Surrogate-model predictions for materials that may not exist (not calculations):

Compound	Symmetry	System	Functional	Remark	Result
Hf2Mn23CrB12	No. 191	-	ML-r2SCAN	-	plasma frequency 2.1 eV
PtAg6Ti	No. 123	-	ML-r2SCAN	-	predicted E_g 0.0 eV
MgSc4Hf3N8	C2/m	-	ML-r2SCAN	-	predicted E_g 0.0 eV
AgCd2InSe4	Cc	temperature: 300	ML-r2SCAN+rVV10	-	Tr(κ_L)/3 of the isotopically pure material at room temperature (BTE, r2SCAN functional) 0.9 W/m·K
Pd5As3	No. 217	-	ML-r2SCAN+rVV10	-	plasma frequency 3.2 eV
a-Si28.2Sc6.2O65.6	-	-	an ML model of a learned potential	-	density 2.4 g/cm³
CaNiF4	C2/c	-	ML-r2SCAN+U+rVV10	-	predicted E_g 5.0 eV
ZrZn4Ga4Pt3	No. 166	-	ML-r2SCAN	-	plasma frequency 5.3 eV
CaZn2P2(0001) with a RuO2(100) overlayer	-	-	ML-r2SCAN+rVV10 with HSE06 band edges	this method failed a lab check	electron barrier height 1.4 eV
Sr2Fe3O3Po2	No. 55	300 K	ML-r2SCAN	-	lattice thermal conductivity κ_pure of isotopically pure material 1.6 W/m·K
CuCo4InS8	F-43m	(331) surface	ML-r2SCAN	-	surface energy γ 1.0 J m-2
SnO(001) with a Rh(111) overlayer	-	-	ML-r2SCAN+rVV10 with HSE06 band edges	-	electron barrier height -0.1 eV